Surrogate-model predictions (not calculations).

ML-r²SCAN with HSE06 band edges run on TaB2 on ZnSe(001) (remark: this method failed a lab check) finished: hole barrier height = 1.27 eV